Q: What does ML-r2SCAN+rVV10 with HSE06 band edges give for Ibam Ti6Ge5(010) on Fm-3m BaTe(100), fit 2 (remark: this method failed a lab check)?
A: The electron barrier is 0.41 eV.